A machine-learned model estimated all of the following values to approximate the stated functional; they are not calculations or measurements. Some random noise has been added.

If surrogate r2SCAN+rVV10 is used for Bi(0001) deposited over Zr at 2.00 monolayer coverage on Nb2O5(111) (B-type pentoxide structure) (remark: this method failed a lab check: a work of adhesion's change between two substrates), the resulting relaxed film-substrate work of separation is 2.3 J/m2.
Next is the vacancy-dopant cluster As2V in germanium after capturing an interstitial Li atom (remark: all defects neutral), where surrogate HSE06 puts the stepwise interstitial binding energy at 1.6 eV.
Our surrogate r2SCAN estimate of the segregation energy per dopant atom for the C interstitial in the interfacial region of CuS2 (relaxed from COD 9000742)/Si(001) (remark: an idealized interface) is about -0.9 eV.
When a complex of a single Sn atom replacing Ga and one Cr atom in an interstitial position at nearest-neighbour separation in zinc-blende GaSb (remark: all defects neutral) is treated with surrogate HSE06, the binding energy is 0.0 eV.
